{"formula": "MgSr3Sb2O9", "sg": "No. 164", "xc": "ML-r2SCAN+U", "estimated minimum vertical gap between the valence and conduction bands [eV]": 2.25}
{"formula": "Co3ScO6", "sg": "No. 12", "case": "at 300 K", "xc": "ML-r2SCAN+U", "median lifetime of the phonons responsible for heat conduction [ps]": 10.6}